Estimated by a model fitted to DFT

The +1 state of diffusing Pd interstitials in ZnS (zinc-blende) was studied in ML-predicted r2SCAN, where its hopping barrier for long-range diffusion equals 0.38 eV. Within ML-predicted r2SCAN, Bi_Ti with a neighbouring V_Ti in rock-salt TiC is found to have a migration energy of 5.17 eV. Within ML-r2SCAN, Se on the O site paired with a O vacancy with charge 0 in Y3Al5O12 (garnet) is found to have a migration energy of 3.7 eV. Ta_Al–V_Al pair with charge -2 in AlN (wurtzite) was studied in estimated HSE06, where its kinetic barrier to long-range diffusion equals 2.85 eV. Within ML-HSE06, Ag_int with charge +2 in β-Si3N4 is found to have a hopping barrier for long-range diffusion of 0.22 eV. Migration of interstitial arsenic in SnO in P4/nmm (tetragonal, charge +3) was studied in estimated r2SCAN, where its energy barrier for diffusion (excluding formation) equals 1.08 eV. Within surrogate r2SCAN, migration of interstitial gallium in SiO2 in P3221 (α-quartz, charge +1) is found to have a long-range migration barrier of 0.28 eV. Re substituting Rh and migrating via a Rh vacancy in fcc Rh was studied in ML-r2SCAN, where its activation energy for migration equals 2 eV. La interstitial [+3] in YF3 in Pnma (orthorhombic) was studied in estimated HSE06, where its hopping barrier for long-range diffusion equals 1.97 eV. Al_int with charge +1 in rhombohedral LiTaO3 was studied in ML-r2SCAN, where its kinetic barrier to long-range diffusion equals 1.31 eV. Within estimated r2SCAN, C migration by the interstitial mechanism in Ga2O3 in C2/m (β-phase, charge +2) is found to have a migration enthalpy of 1.25 eV. Within estimated r2SCAN, the +3 state of the Y interstitial in ZnSe (zinc-blende) is found to have a migration barrier of 1.42 eV.